A fitted model's guesses for possibly hypothetical materials.

Task: estimate the ML-r2SCAN+U result for WFe5Y3O13 [P21/c] (remark: without LO-TO splitting).
Answer: top zone-centre optical mode 722 cm^-1

Q: What does ML-r2SCAN+rVV10 give for Pm-3m Sc3InN(110) on P42/mnm SnO2(110), fit 3 (remark: this method failed a lab check)?
A: The work of separation per unit area is 3.21 J/m².

Task: estimate the ML-r²SCAN result for Nb solute in Mo at 900 K.
Answer: ΔG_seg (bulk → GB) -0.11 eV

Q: What does ML-r2SCAN+rVV10 with HSE06 band edges give for a HoAs(100) contact to TlBiS2(10-14) (remark: this method failed a lab check; 4f levels left out)?
A: The n-type barrier height is -0.29 eV.

Task: estimate the ML-r2SCAN+rVV10 result for the TiN(100)/monolayer ZrSe2 contact.
Answer: work of separation without relaxation 1.00 J/m²

Task: estimate the ML-r2SCAN+rVV10 result for the ZrSiS/monolayer α-In2Se3 (octahedral In down) contact.
Answer: work of separation without relaxation 0.33 J/m²

Task: estimate the ML-r²SCAN result for Ca3Cu7Si7As3Pt9 [Cmcm] (remark: without LO-TO splitting).
Answer: top zone-centre optical mode 429 cm^-1

Task: estimate the ML-RPBE result for Zn3Au6Sr2(11-23) surface [R-3c].
Answer: RPBE ΔE_ads(*N) 1.18 eV